Estimates from a network trained on simulations (not calculations)

When melt-quenched amorphous magnesium silicon tantalum oxynitride (Mg0.49Si0.47Ta0.04O1.27N0.173) is calculated with ML-DFT-r2SCAN (remark: a learned potential made the glass), the form. energy is -2.7 eV atom⁻¹.
When melt-quenched amorphous La0.39Si0.35Al0.26O1.67 is calculated with ML-DFT-r2SCAN (remark: a learned potential made the glass), the form. energy is -3.3 eV atom⁻¹.
We ran ML-DFT-r2SCAN on melt-quenched amorphous germanium scandium oxynitride (Ge0.6Sc0.4O1.035N0.51) (remark: a learned potential made the glass) and found that its form. energy is -2.1 eV atom⁻¹.
When melt-quenched amorphous silicon lanthanum oxynitride (Si0.69La0.31O1.274N0.381) is calculated with ML-DFT-r2SCAN (remark: a learned potential made the glass), the form. energy is -2.7 eV atom⁻¹.